Rough figures, taken from calculations and perturbed at random

formula & space group & system & theory & remark & result \\
\hline
θ-Al2O3 & - & N at an O site next to a missing Al atom & approximate HSE06 & N_O–v_Al can rearrange into a lower defect & binding energy for all-neutral constituents 3.01 eV \\
cubic GaAs & - & nearest-neighbour pair of substitutional Ga on the As site and substitutional B on the Ga site & approximate HSE06 & B_Ga–Ga_As(-2) can rearrange into a lower defect; B_Ga–Ga_As can rearrange into a lower defect & binding energy associated with B_Ga(0) + Ga_As(-2) → B_Ga–Ga_As(-2) 0.61 eV \\
4H-SiC & P63mc & complex of S in place of one C atom and S substituting for C & approximate HSE06 & - & binding energy for S_C(0) + S_C(+1) → S_C–S_C(+1) 0.2 eV \\
monoclinic HfO2 & - & Ti occupying one Hf site as a nearest neighbour of the V_O defect & approximate HSE06 & - & binding energy (positive if they attract) (Ti_Hf(0) + v_O(+2) → Ti_Hf–v_O(+2)) 0.51 eV \\
β-Ga2O3 & - & iron in place of one gallium atom next to a H_i interstitial & approximate HSE06 & - & fixed-charge binding energy (q = +2) -0.15 eV \\
sphalerite ZnSe & - & Al on Zn's site next to Cl on Se's site & approximate HSE06 & - & binding energy (positive if they attract) (Fermi level at the valence band's top) -0.46 eV \\
low quartz (SiO2) & - & Hf_Si-F_i complex & approximate HSE06 & Hf_Si–F_i(+1) can rearrange into a lower defect; Hf_Si–F_i can rearrange into a lower defect; the host may rearrange around Hf_Si–F_i(+1); F_i(+1) can rearrange into a lower defect; F_i can rearrange into a lower defect & association energy for Hf_Si(0) + F_i(+1) → Hf_Si–F_i(+1) 0.9 eV \\
diamond cubic Si & Fd-3m & selenium at a silicon site next to tellurium replacing a silicon atom & approximate HSE06 & - & binding energy (positive if they attract) (Se_Si(0) + Te_Si(+1) → Se_Si–Te_Si(+1)) 1.37 eV \\
rock-salt MgO & - & scandium at a magnesium site beside a sodium atom occupying a magnesium site & approximate HSE06 & - & binding energy (positive if they attract) (between neutral defects) 6.62 eV \\
wurtzite GaN & P63mc & Cd on Ga's site next to Mn on Ga's site & approximate HSE06 & - & fixed-charge binding energy for Cd_Ga(0) + Mn_Ga(+1) → Cd_Ga–Mn_Ga(+1) 1.05 eV \\
2H-WSe2 & - & Cl_Se-Mo_W pair & approximate HSE06 & - & pair binding energy at total charge 0 0.29 eV \\
wurtzite AlN & - & S on the N sublattice and an interstitial N atom on neighbouring sites & approximate HSE06 & - & neutral complex dissociation energy 3.43 eV \\
anatase TiO2 & - & vacancy left by a missing O atom and substitutional Mg on the Ti site on neighbouring sites & approximate HSE06 & - & binding energy, neutral complex from neutral partners 4.92 eV \\
bixbyite In2O3 & Ia-3 & Mg in place of one In atom paired with a vacant In site & approximate HSE06 & Mg_In–v_In(+2) can rearrange into a lower defect; the host may rearrange around Mg_In–v_In(+2); the host may rearrange around Mg_In(+1); v_In(+2) can rearrange into a lower defect; the host may rearrange around v_In(+2) & complex binding energy with E_F at the host's own trapped hole's level 0.91 eV \\
hafnon (HfSiO4) & - & substitutional N on the O site as a nearest neighbour of substitutional B on the Si site & approximate HSE06 & B_Si–N_O(+4) has rearranged away from the named sites & binding energy of the complex formed via B_Si(0) + N_O(+4) → B_Si–N_O(+4) 4.55 eV \\
zinc-blende InP & - & Se_P substitution paired with a vacancy on the indium site & approximate HSE06 & Se_P–v_In(+1) can rearrange into a lower defect; Se_P–v_In can rearrange into a lower defect; v_In(0) can rearrange into a lower defect; the host may rearrange around v_In(0); v_In can rearrange into a lower defect & energy gain upon Se_P(+1) + v_In(0) → Se_P–v_In(+1) 0.61 eV \\